Crystal, Theory, Remark, Electron barrier [eV]
Zn(10-10)–ZrS3 monolayer interface, ML-r2SCAN+rVV10 with HSE06 band edges, this method failed a lab check, 0.10